Approximate values from a learned model.

## melt-quenched amorphous Si$_{0.49}$N$_{0.45}$O$_{0.06}$ (2.589 g/cc)
ML-r2SCAN+rVV10 results
remark: a learned potential made the glass
energy of formation: -1.02 eV/atom